* VW2MoCr [P2_1/m, monoclinic]: ML-DFT (r2SCAN) ε2 at 633 nm 28.4
* Ba2CuZn4Si3 [P-4m2, tetragonal]: ML-DFT (r2SCAN) ε2 at 633 nm 18.9
* LaPdIn5 [P4/mmm, tetragonal]: ML-DFT (r2SCAN) ε2 at 633 nm 24.9
* Y4ZrCo5 [P4/mmm, tetragonal]: ML-DFT (r2SCAN) ε2 at 633 nm 17.6
* SrCu4P3 [R-3]: ML-DFT (r2SCAN) ε2 at 633 nm 6.2
* LaPtTaSi2 [I-4m2, tetragonal]: ML-DFT (r2SCAN) ε2 at 633 nm 20.4
* Fe2NiIr [Cmmm, orthorhombic]: ML-DFT (r2SCAN) ε2 at 633 nm 36.2
* Hf4NiIr [I422, tetragonal]: ML-DFT (r2SCAN) ε2 at 633 nm 20.1
* RhIr2Se4 [I4/mmm, tetragonal]: ML-DFT (r2SCAN) ε2 at 633 nm 16.7
* MgRh5Pt6 [Immm, orthorhombic]: ML-DFT (r2SCAN) ε2 at 633 nm 27.1
* Ba6Al7In7Ga4 [P-31m, trigonal]: ML-DFT (r2SCAN) ε2 at 633 nm 23.8
* LaAcB4C2 [R-3m, rhombohedral]: ML-DFT (r2SCAN) ε2 at 633 nm 10.0